# Predictions of a model fitted to DFT

[ML-DFT (r2SCAN)] PtCuCaSi2 in #151: best-axis ρλ = 13.7 ×10⁻¹⁶ Ω m²
[ML-DFT (r2SCAN)] ScDySb in #129: best-axis ρλ = 18.2 ×10⁻¹⁶ Ω m²
[ML-DFT (r2SCAN)] GaZnAu2 in #59: best-axis ρλ = 9.5 ×10⁻¹⁶ Ω m²
[ML-DFT (r2SCAN)] Ga2Sc2Y in #63: best-axis ρλ = 16.1 ×10⁻¹⁶ Ω m²
[ML-DFT (r2SCAN)] BiAg6Mn in #12: best-axis ρλ = 15.7 ×10⁻¹⁶ Ω m²
[ML-DFT (r2SCAN)] NiCa3As3Te5 in R3: best-axis ρλ = 51.8 ×10⁻¹⁶ Ω m²
[ML-DFT (r2SCAN)] Al12Au7Ag in #148: best-axis ρλ = 14.1 ×10⁻¹⁶ Ω m²
[ML-DFT (r2SCAN)] Te3Sc3Si2 in #63: best-axis ρλ = 25.2 ×10⁻¹⁶ Ω m²
[ML-DFT (r2SCAN)] FeTiLa3Si4P3 in #1: best-axis ρλ = 45.2 ×10⁻¹⁶ Ω m²
[ML-r2SCAN+rVV10] MgSr11Ge3PN2 in #63: best-axis ρλ = 65.8 ×10⁻¹⁶ Ω m²
[ML-r2SCAN+rVV10] Y5P4Te in Immm: best-axis ρλ = 28.9 ×10⁻¹⁶ Ω m²
[ML-DFT (r2SCAN)] LaCdGa in P-6m2: best-axis ρλ = 24.9 ×10⁻¹⁶ Ω m²
[ML-DFT (r2SCAN)] ZnIrRh4 in #47: best-axis ρλ = 5.38 ×10⁻¹⁶ Ω m²
[ML-DFT (r2SCAN)] In3AgTb in #107: best-axis ρλ = 22.7 ×10⁻¹⁶ Ω m²
[ML-DFT (r2SCAN)] AlMnTa in #74: best-axis ρλ = 35.1 ×10⁻¹⁶ Ω m²
[ML-r2SCAN+rVV10] AlMnSr2As5 in #36: best-axis ρλ = 26.4 ×10⁻¹⁶ Ω m²
[ML-DFT (r2SCAN)] Pt3Co in Cmcm: best-axis ρλ = 7.8 ×10⁻¹⁶ Ω m²
[ML-DFT (r2SCAN)] Sc6B6Mo in #166: best-axis ρλ = 16.5 ×10⁻¹⁶ Ω m²
[ML-DFT (r2SCAN)] Ru14TaTi in #65: best-axis ρλ = 5.68 ×10⁻¹⁶ Ω m²
[ML-DFT (r2SCAN)] Ba8Ca3Mn4Ag2Ge6 in C2/c: best-axis ρλ = 86 ×10⁻¹⁶ Ω m²
[ML-DFT (r2SCAN)] Ni3SrB2 in #71: best-axis ρλ = 16.3 ×10⁻¹⁶ Ω m²
[ML-DFT (r2SCAN)] Zr3RhBi2In3 in P-62m: best-axis ρλ = 23.9 ×10⁻¹⁶ Ω m²
[ML-DFT (r2SCAN)] Sn3Au2Ca2 in #63: best-axis ρλ = 18.6 ×10⁻¹⁶ Ω m²
[ML-DFT (r2SCAN)] Ag2DyGe2 in #129: best-axis ρλ = 16.1 ×10⁻¹⁶ Ω m²
[ML-r2SCAN+rVV10] CuSn4SeS2 in #10: best-axis ρλ = 18.8 ×10⁻¹⁶ Ω m²
[ML-DFT (r2SCAN)] AlGa3Zr5 in #193: best-axis ρλ = 12.5 ×10⁻¹⁶ Ω m²
[ML-DFT (r2SCAN)] Ru10Al9TaHf3 in #176: best-axis ρλ = 21.2 ×10⁻¹⁶ Ω m²
[ML-DFT (r2SCAN)] Ce7Zr2Te3Pt2 in #40: best-axis ρλ = 26.9 ×10⁻¹⁶ Ω m²
[ML-DFT (r2SCAN)] Pt3Pd3Cu2In4 in #166: best-axis ρλ = 10.5 ×10⁻¹⁶ Ω m²
[ML-DFT (r2SCAN)] Al3AuZr in #10: best-axis ρλ = 19.8 ×10⁻¹⁶ Ω m²
[ML-DFT (r2SCAN)] Ca2Rh3Ir3B4 in P2/m: best-axis ρλ = 15.5 ×10⁻¹⁶ Ω m²
[ML-r2SCAN+rVV10] Ga2Sr2Sb in #1: best-axis ρλ = 58.6 ×10⁻¹⁶ Ω m²